Estimates from a network trained on simulations for real and hypothetical materials

## Sn2Zr5Sb2 (space group Cmce), (1 0 0) face
ML-r2SCAN meta-GGA results
adsorption energy E_ads of F at the r2SCAN level: -2.45 eV